Surrogate-model predictions

monoclinic hafnium oxide in #14, B_Hf–Va_Hf complex by estimated HSE06 => binding energy of the complex (B_Hf′ + Va_Hf× -> (B_Hf–Va_Hf)′, positive = bound) 1.05 eV
IGZO in #10, Re_Ga–Si_Ga complex, alloy in an ordered configuration by surrogate HSE06 => binding energy of the complex (Fermi level at the conduction band minimum, positive = bound) 0.12 eV
4H-silicon carbide, Cl_C–F_C complex by ML-estimated HSE06 => binding energy of the complex (Cl_C• + F_C• -> (Cl_C–F_C)••, positive = bound) 1.2 eV
BN in F-43m, C on B's site next to Nb on B's site by ML-predicted HSE06 => binding energy of the complex (C_B• + Nb_B× -> (C_B–Nb_B)•, positive = bound) 0.61 eV
theta-alumina, W_Al–Va_Al complex by estimated HSE06 => binding energy of the complex (W_Al•• + Va_Al′′ -> (W_Al–Va_Al)×, positive = bound) 3.42 eV